{"compound": "ZnBi2O4", "space_group": "Cm", "method": "ML-r2SCAN", "electronic band gap at the r2SCAN level without SOC [eV]": 1.92}
{"compound": "GaCl2", "space_group": "R3c", "method": "ML-r2SCAN", "electronic band gap at the r2SCAN level without SOC [eV]": 4.17}
{"compound": "Ta2Pd3Se8", "space_group": "Pbam", "method": "ML-r2SCAN", "electronic band gap at the r2SCAN level without SOC [eV]": 0.76}
{"compound": "SrMgSiO4", "space_group": "Pnma", "method": "ML-r2SCAN", "electronic band gap at the r2SCAN level without SOC [eV]": 5.02}
{"compound": "K2WSe3S", "space_group": "C2/m", "method": "ML-r2SCAN", "electronic band gap at the r2SCAN level without SOC [eV]": 1.51}
{"compound": "HgSbO3", "space_group": "P-31m", "method": "ML-r2SCAN", "electronic band gap at the r2SCAN level without SOC [eV]": 1.80}
{"compound": "Ca2Ta2O7", "space_group": "Fd-3m", "method": "ML-r2SCAN", "electronic band gap at the r2SCAN level without SOC [eV]": 2.67}
{"compound": "TlZnF3", "space_group": "P63/mmc", "method": "ML-r2SCAN", "electronic band gap at the r2SCAN level without SOC [eV]": 4.36}
{"compound": "MgGeS3", "space_group": "C2/m", "method": "ML-r2SCAN", "electronic band gap at the r2SCAN level without SOC [eV]": 1.96}
{"compound": "RbIO3", "space_group": "Amm2", "method": "ML-r2SCAN", "electronic band gap at the r2SCAN level without SOC [eV]": 3.31}
{"compound": "ZrNF", "space_group": "P21/m", "method": "ML-r2SCAN", "electronic band gap at the r2SCAN level without SOC [eV]": 2.28}
{"compound": "TlY(IO3)4", "space_group": "Cc", "method": "ML-r2SCAN", "electronic band gap at the r2SCAN level without SOC [eV]": 3.69}
{"compound": "K5Rb(CO3)Se3", "space_group": "P-1", "method": "ML-r2SCAN", "electronic band gap at the r2SCAN level without SOC [eV]": 2.69}
{"compound": "BaHfPdAs2", "space_group": "I-4m2", "method": "ML-r2SCAN", "electronic band gap at the r2SCAN level without SOC [eV]": 0.24}
{"compound": "KLi2LaP2", "space_group": "P-3m1", "method": "ML-r2SCAN", "electronic band gap at the r2SCAN level without SOC [eV]": 1.30}
{"compound": "SrCuH3", "space_group": "Cmc21", "method": "ML-r2SCAN", "electronic band gap at the r2SCAN level without SOC [eV]": 1.61}
{"compound": "PtC10N2H10Cl2", "space_group": "P-1", "method": "ML-r2SCAN", "electronic band gap at the r2SCAN level without SOC [eV]": 2.43}
{"compound": "MgZnSnSe4", "space_group": "I-4", "method": "ML-r2SCAN", "electronic band gap at the r2SCAN level without SOC [eV]": 1.75}
{"compound": "C10H16Zn2", "space_group": "C2/c", "method": "ML-r2SCAN", "electronic band gap at the r2SCAN level without SOC [eV]": 4.17}
{"compound": "NaCaTiO3(OH)", "space_group": "P21", "method": "ML-r2SCAN", "electronic band gap at the r2SCAN level without SOC [eV]": 4.04}
{"compound": "C19H13O3", "space_group": "P-1", "method": "ML-r2SCAN", "electronic band gap at the r2SCAN level without SOC [eV]": 2.09}
{"compound": "Cd3PI2Cl", "space_group": "Pm", "method": "ML-r2SCAN", "electronic band gap at the r2SCAN level without SOC [eV]": 1.70}
{"compound": "PbSnF6", "space_group": "Fm-3m", "method": "ML-r2SCAN", "electronic band gap at the r2SCAN level without SOC [eV]": 4.79}
{"compound": "Rb3SnF7", "space_group": "Cm", "method": "ML-r2SCAN", "electronic band gap at the r2SCAN level without SOC [eV]": 5.43}